Machine-learning estimates, not calculations

{"formula": "sinoite (disilicon dinitride oxide)", "case": "(Zr_Si–Va_Si) defect complex", "xc": "ML-HSE06", "remark": "shallow levels aren't counted", "(2-/3-) level relative to the valence band maximum [eV]": 4.09}
{"formula": "m-zirconia", "case": "(B_Zr–Ti_Zr) defect complex", "xc": "ML-estimated HSE06", "remark": "shallow levels aren't counted", "(1-/2-) level relative to the valence band maximum [eV]": 3.93}
{"formula": "zinc blende indium phosphide", "sg": "F-43m", "case": "(Zn_In–P_i) defect complex", "xc": "ML-estimated HSE06", "remark": "shallow levels aren't counted", "(2+/0) level relative to the valence band maximum [eV]": 0.65}
{"formula": "diamond cubic silicon", "case": "(N_Si–Fe_i) defect complex", "xc": "estimated HSE06", "remark": "shallow levels aren't counted", "(1+/0) level relative to the valence band maximum [eV]": 0.44}
{"formula": "wurtzite beryllium oxide", "sg": "P6_3mc", "case": "(P_O–Si_Be) defect complex", "xc": "ML-HSE06", "remark": "shallow levels aren't counted", "(2+/1+) level relative to the valence band maximum [eV]": 1.42}
{"formula": "monoclinic hafnium oxide", "case": "(I_O–O_i) defect complex", "xc": "surrogate HSE06", "remark": "shallow levels aren't counted", "(3+/1+) level relative to the valence band maximum [eV]": 1.44}
{"formula": "cubic boron nitride", "case": "(Re_B–Ni_i) defect complex", "xc": "surrogate HSE06", "remark": "shallow levels aren't counted", "(0/1-) level relative to the valence band maximum [eV]": 4.83}
{"formula": "A-lanthanum oxide", "case": "(N_O–Ta_La) defect complex", "xc": "estimated HSE06", "remark": "shallow levels aren't counted", "(2-/3-) level relative to the valence band maximum [eV]": 5.19}